A fitted model's guesses for known or invented materials (not first-principles results).

glassy Ta₀.₅₇Ca₀.₂₉P₀.₁₄OxNy (N/(N+O) = 0.22) was studied in ML-r2SCAN (remark: a learned potential made the glass), where its zero-frequency dielectric constant equals 16.1.